## CsZr₈S₄Br₈ (space group P4̄m2)
ML-DFT-r2SCAN results
formation energy per atom: -1.65 eV atom⁻¹